Surrogate-model predictions for known or invented materials (not calculations).

[ML-r2SCAN+U] Bi2 Co1 Ni1 O6 (P21/c, monoclinic): spin polarization at the Fermi level = 90 %